## K2Sr2CdTe4 (space group C2/c)
ML-r2SCAN+rVV10 results
effective mass of electrons: 0.3 m0

## Tl2SbPuSe4 (space group C2/m)
ML-r2SCAN+rVV10 results
effective mass of electrons: 1.1 m0

## LiB2H7 (space group P4122)
ML-r2SCAN results
effective mass of electrons: 1.2 m0

## C22H30F2O12 (space group P-1)
ML-r2SCAN+rVV10 results
effective mass of electrons: 9 m0